Approximate values from a learned model for known or invented materials (not simulated directly)

When AcB<sub>2</sub>(10-10) (P6/mmm) is calculated with ML-r²SCAN, the vacuum work function is 2.2 eV.